formula  functional  remark  result
I41/a BaMoO4(101) on Cm ScAl3N4(010) [wurtzite (11-20)]  ML-r2SCAN+rVV10 with HSE06 band edges  -  conduction-band offset (BaMoO₄ minus ScAl₃N₄) -1.99 eV
cubic AlP(110)/orthorhombic antiperovskite Sr₃SiO(010) interface  ML-r2SCAN+rVV10 with HSE06 band edges  -  conduction-band offset (AlP minus Sr₃SiO) -0.19 eV
R-3m KNdTe2(10-14) on P31c Si3N4(10-10)  ML-r2SCAN+rVV10 with HSE06 band edges  4f levels left out  conduction-band offset (KNdTe₂ minus Si₃N₄) -3.04 eV
I-4 InPS4(100) on Pa-3 MgSe2(100)  ML-r2SCAN+rVV10 with HSE06 band edges  -  conduction-band offset (InPS₄ minus MgSe₂) -0.22 eV
tetragonal Y₂Ge₂O₇(100)/hexagonal Mg₃BN₃(101̄0) interface, lattice match 2  ML-r2SCAN+rVV10 with HSE06 band edges  -  conduction-band offset (Y₂Ge₂O₇ minus Mg₃BN₃) 0.02 eV
pyrochlore Ca₂Ta₂O₇(100)/cubic In₂O₃(100) interface  ML-r2SCAN+rVV10 with HSE06 band edges  -  conduction-band offset (Ca₂Ta₂O₇ minus In₂O₃) 2.59 eV
monoclinic PbTi₃O₇(001)/cubic Si(100) interface  ML-r2SCAN+rVV10 with HSE06 band edges  -  conduction-band offset (PbTi₃O₇ minus Si) -0.03 eV
Fm-3m LiI(100) on P-3m1 AgScSe2(10-10)  ML-r2SCAN+rVV10 with HSE06 band edges  -  conduction-band offset (LiI minus AgScSe₂) 2.37 eV
cubic ScPdSb(110)/orthorhombic SnS(100) interface  ML-r2SCAN+rVV10 with HSE06 band edges  -  conduction-band offset (ScPdSb minus SnS) 0.18 eV
rhombohedral ZnPdF₆(011̄2)/hexagonal MoSe₂(0001) interface  ML-r2SCAN+rVV10 with HSE06 band edges  -  conduction-band offset (ZnPdF₆ minus MoSe₂) -0.88 eV
cubic GaP(110)/rhombohedral NaInSe₂(101̄1) interface  ML-r2SCAN+rVV10 with HSE06 band edges  -  conduction-band offset (GaP minus NaInSe₂) 1.15 eV
cubic InSb(110)/cubic Rb₂PtCl₆(110) interface  ML-r2SCAN+rVV10 with HSE06 band edges  -  conduction-band offset (InSb minus Rb₂PtCl₆) -0.49 eV
rock-salt LiI(100)/TiO₂(100) [P4₂/mnm] interface  ML-r2SCAN+rVV10 with HSE06 band edges  -  conduction-band offset (LiI minus TiO₂) 3.65 eV
P63mc AlN(11-20) on Pmmm KAuO2(010)  ML-r2SCAN+rVV10 with HSE06 band edges  -  conduction-band offset (AlN minus KAuO₂) 1.43 eV
δ-ZnCl₂(010)/cubic RbHgF₃(100) interface  ML-r2SCAN+rVV10 with HSE06 band edges  -  conduction-band offset (ZnCl₂ minus RbHgF₃) 2.44 eV
fluorite CaF₂(110)/wurtz-stannite Cu₂CdSiS₄(010) interface  ML-r2SCAN+rVV10 with HSE06 band edges  -  conduction-band offset (CaF₂ minus Cu₂CdSiS₄) 3.50 eV